Output of a DFT surrogate for real and hypothetical materials (not simulated directly):

Calculations on Li6MnCd4S7O [R3m] with ML-r2SCAN+rVV10 yield an effective hole mass of 2.1 m₀.